Machine-learning estimates, not calculations

Compound  Symmetry  System  Method  Remark  Result
bixbyite In2O3  Ia-3  Cl at a site normally held by O as a nearest neighbour of a single Li interstitial  ML-predicted HSE06  -  binding energy of the neutral pair -0.29 eV
ZnSe  -  diffusing Ti interstitials carrying total charge +1, zinc-blende  ML-HSE06  -  diffusion barrier 1.31 eV
HfZrO4  Pc  1NN complex of one Ga atom in place of a host Hf atom with the Mn-on-Zr substitution, an ordered alloy  estimated HSE06  shallow levels aren't counted  transition level above valence band (-1/-2) 2.13 eV
bixbyite Y2O3  -  nearest-neighbor pair of a niobium atom occupying an yttrium site and arsenic on the oxygen site  estimated HSE06  -  complex binding energy, As_O(-1) + Nb_Y(0) → As_O–Nb_Y(-1) 0.93 eV